ML-r2SCAN with spin–orbit coupling gives ordered Cs₀.₅Rb₁.₅SiAgSbAs₂ (space group P1̄) a r2SCAN+SOC band gap of 1.10 eV.
ML-r2SCAN with spin–orbit coupling predicts that B₁₃H₁₂Cl₂N₂OZn (space group P1̄) has a r2SCAN+SOC band gap of 4.23 eV.
ML-r2SCAN with spin–orbit coupling gives CsLi₂TlTiO₄ (space group Ima2) a r2SCAN+SOC band gap of 3.67 eV.
ML-r2SCAN with spin–orbit coupling predicts that SnAsO₃ (space group P2₁/m) has a r2SCAN+SOC band gap of 2.27 eV.
ML-r2SCAN with spin–orbit coupling predicts that CsI₂Cl₅ (space group P2₁) has a r2SCAN+SOC band gap of 2.01 eV.
ML-r2SCAN with spin–orbit coupling predicts that MgGa₄Se₇ (space group Pmn2₁) has a r2SCAN+SOC band gap of 2.09 eV.
ML-r2SCAN with spin–orbit coupling gives Cd₂Sb₅O₃(SCN)₂F₉ (space group P1̄) a r2SCAN+SOC band gap of 3.12 eV.
ML-r2SCAN with spin–orbit coupling gives Ba₂SrLi₃Sb₃ (space group R3̄m) a r2SCAN+SOC band gap of 0.80 eV.
ML-r2SCAN with spin–orbit coupling predicts that Zn3CaCl8 (space group R-3m) has a r2SCAN+SOC band gap of 4.73 eV.
ML-r2SCAN with spin–orbit coupling gives CsCaBiBr₆ (space group P312) a r2SCAN+SOC band gap of 2.89 eV.
ML-r2SCAN with spin–orbit coupling gives ZnSrF₄ (space group P1) a r2SCAN+SOC band gap of 5.46 eV.
ML-r2SCAN with spin–orbit coupling gives KAlTe₂ (space group I4/mcm) a r2SCAN+SOC band gap of 1.96 eV.